Crystal  Symmetry  Functional  Remark  Predicted absorption edge offset above Eg [eV]
orthorhombic HgBeS2  Pna2_1  ML-r2SCAN shifted to the HSE06 gap  -  0.095
monoclinic Cs2B2S7  C2/c  ML-r2SCAN+rVV10 shifted to the HSE06 gap  -  0.209
trigonal Ca3Al3VSi2O14  P321  ML-r2SCAN shifted to the HSE06 gap  -  0.061
CrMo3O12  P1  ML-r2SCAN shifted to the HSE06 gap  -  0.125
triclinic Zn3In2O6  P1  ML-r2SCAN shifted to the HSE06 gap  -  0.064
orthorhombic SrCdAl2O5  Pbca  ML-r2SCAN shifted to the HSE06 gap  -  0.370
monoclinic Si2H11P9O8  Cc  ML-r2SCAN+rVV10 shifted to the HSE06 gap  -  0.073
BaBeHf2N4  Cmcm  ML-r2SCAN shifted to the HSE06 gap  -  0.673
tetragonal CrHfSbO6  P4_2nm  ML-r2SCAN+U shifted to the HSE06 gap  -  0.390
tetragonal DyAgTe2  I4_1md  ML-r2SCAN shifted to the HSE06 gap  4f levels left out  0.957
rhombohedral Ge12H28Br12Cu6O4Pb  R-3  ML-r2SCAN+rVV10 shifted to the HSE06 gap  -  0.167
rhombohedral Ca2Al2H2PtO8  R-3  ML-r2SCAN shifted to the HSE06 gap  -  0.158
Al3RuO6  R-3c  ML-r2SCAN shifted to the HSE06 gap  -  0.087
trigonal ordered Na0.5Li0.5LuPo2  P-31c  ML-r2SCAN+rVV10 shifted to the HSE06 gap  -  0.803
tetragonal HAuSeSCl  P4/mmm  ML-r2SCAN+rVV10 shifted to the HSE06 gap  -  0.198
triclinic Nd6GdBi2Au3O18  P-1  ML-r2SCAN shifted to the HSE06 gap  4f levels left out  0.398
monoclinic Cd3In2Cl8  C2/m  ML-r2SCAN+rVV10 shifted to the HSE06 gap  -  0.178
monoclinic Rb2CeI2Cl4  C2/m  ML-r2SCAN+rVV10 shifted to the HSE06 gap  -  0.187
tetragonal NaBa4Sc2B8O18Cl3  P4_2nm  ML-r2SCAN shifted to the HSE06 gap  -  0.435
monoclinic SrCdP2O7  P2_1/c  ML-r2SCAN shifted to the HSE06 gap  -  0.855
monoclinic TlBiHf2(BO3)4  P2  ML-r2SCAN shifted to the HSE06 gap  -  0.171
triclinic Ce2In21SiAs7S26  P-1  ML-r2SCAN shifted to the HSE06 gap  -  0.773
monoclinic SrCa2O3  C2/m  ML-r2SCAN+rVV10 shifted to the HSE06 gap  -  0.292
Cs2Li3AgS3  P1  ML-r2SCAN shifted to the HSE06 gap  -  0.185